These calculated values have been blurred a little, so none is exact

{"compound": "polar orthorhombic HfO2", "system": "F on O's site next to N on O's site", "method": "approximate HSE06", "remark": "the host may rearrange around F_O–N_O(+6); F_O–N_O(+6) may not be converged; the host may rearrange around N_O(+7); N_O(+7) may not be converged", "binding energy (Fermi level at the host's own trapped hole's level) [eV]": -1.22}